# Neural-network predictions for real and hypothetical materials

Compound & Symmetry & System & Functional & Remark & E_vac − E_VBM [eV] \\
\hline
HfV2Cu2SnO8 & P-1 & (10-1) surface, from the bulk band edges & ML-r2SCAN & - & 4.34 \\
SmWN3 (110) & C2/c, #15 & from the bulk band edges & ML-r2SCAN & 4f levels left out & 5.68 \\
CaHg3O2 (001) & C2/m, #12 & from the bulk band edges & ML-HSE06 & - & 5.59 \\
Ba3MgPtO6 & R-3c & (11-20) surface, from the bulk band edges & ML-HSE06 & - & 3.63 \\
Cd2SiO4 & I-42d & (103) surface, from the bulk band edges & ML-HSE06 & - & 8.13 \\
Au2MoO4 (010) & C2/c, #15 & from the bulk band edges & ML-r2SCAN+U & - & 6.05 \\
NdSF (010) & P21/c, #14 & from the bulk band edges & ML-r2SCAN+rVV10 & 4f levels left out & 6.23 \\
Li2CrF6 & P42/mnm & (101) surface, from the bulk band edges & ML-r2SCAN+U & - & 8.40 \\
LiAl7O2N6 (111) & Pmc21, #26 & from the bulk band edges & ML-r2SCAN & - & 5.69 \\
Cs6SeCl4 (11-20) & R-3c, #167 & from the bulk band edges & ML-HSE06 & - & 3.45 \\
BaSc2F8 (101) & C2, #5 & from the bulk band edges & ML-r2SCAN & - & 9.41 \\
SrAgO2(O2) & P-1, #2 & (011) surface, from the bulk band edges & ML-HSE06 & - & 6.41 \\
Zn2SnSiN4 & Pc & (110) surface, from the bulk band edges & ML-HSE06 & - & 6.33 \\
BiLuS3 & Pnma & (102) surface, from the bulk band edges & ML-HSE06 & - & 6.32 \\
Sr3Al2As4 (11-1) & C2/c, #15 & from the bulk band edges & ML-HSE06 & - & 3.85 \\
beta-CoB4O7 (021) & - & from the bulk band edges & ML-r2SCAN+U & - & 7.38 \\
Al5Sb2As2P (110) & I-4, #82 & from the bulk band edges & ML-r2SCAN & - & 5.40 \\
Ra4Li5Cu2Si4N8F11 (100) & P-1, #2 & from the bulk band edges & ML-HSE06 & - & 4.96 \\
CaNdCuSe2S (010) & C2/c, #15 & from the bulk band edges & ML-r2SCAN & 4f levels left out & 3.86 \\
Ba3TiO5 (100) & I4/mcm, #140 & from the bulk band edges & ML-r2SCAN & - & 2.35 \\
Li2Mg(CO3)2 & R-3 & (01-15) surface, from the bulk band edges & ML-r2SCAN & - & 7.08 \\
BeV2O6 (112) & P43212, #96 & from the bulk band edges & ML-HSE06 & - & 9.76 \\
CSi (100) & P213, #198 & from the bulk band edges & ML-HSE06 & - & 6.02 \\
Sr2Ca3Nb2Zn2O12 (100) & Pna21, #33 & from the bulk band edges & ML-r2SCAN & - & 5.55 \\
CaF2 & P4/nmm & (001) surface, from the bulk band edges & ML-r2SCAN & - & 9.00 \\
Mn2Nb2O7 & C2/m & (010) surface, from the bulk band edges & ML-r2SCAN+U & - & 5.94 \\
La5MnNb3O16 (112) & P-1, #2 & from the bulk band edges & ML-r2SCAN+U & - & 5.07 \\
Sc3TaO7 (011) & C2221, #20 & from the bulk band edges & ML-HSE06 & - & 7.62 \\
Y2Ge2O7 (31-2) & Cm, #8 & from the bulk band edges & ML-r2SCAN & - & 7.30 \\
Cd17Ge2Te17 & Pmm2 & (001) surface, from the bulk band edges & ML-r2SCAN & - & 4.85 \\
K3LiMgP14 (01-1) & P1, #1 & from the bulk band edges & ML-r2SCAN & - & 4.33 \\
NaLu(SeO4)2 (110) & C2/m, #12 & from the bulk band edges & ML-r2SCAN & - & 8.65 \\